# Neural-network predictions for known or invented materials

At the ML-r2SCAN level, the (116) facet of MgCu$_3$Pd$_4$ (space group I4/mmm) shows a work function of 4.5 eV.
At the ML-r2SCAN+rVV10 level, amorphous Al63Ni29B8 oxynitride with 9% N (remark: a learned potential made the glass) shows a formation energy of -2.6 eV/atom.
According to ML-r2SCAN+rVV10, the (301) surface of Li8Se (space group I4/mmm) has a work function of 3.0 eV.
According to ML-HSE06, amorphous Ge$_{19}$As$_{28}$Sb$_{14}$Se$_5$S$_{34}$ (at.%) (remark: a learned potential made the glass) has a predicted gap without tail states of 1.9 eV.